A fitted model's guesses for known or invented materials (not simulated directly)

Mo, Al as a dilute alloying solute / ML-r2SCAN / heat of solution from its element: -0.65 eV